Surrogate-model predictions for materials that may not exist (not simulated directly).

ML-r2SCAN with HSE06's shift run on amorphous Se-P-Sn (24 at.% P and 13 at.% Sn, balance Se) (remark: a learned potential made the glass; this method failed a lab check) finished: predicted Tauc gap = 1.45 eV